compound	space group	functional	interband imaginary permittivity ε″ at 3 eV
WTa$_{8}$	I4/mmm	ML-r2SCAN meta-GGA	16
GaCuNiLaTe	P4/nmm	ML-r2SCAN meta-GGA	11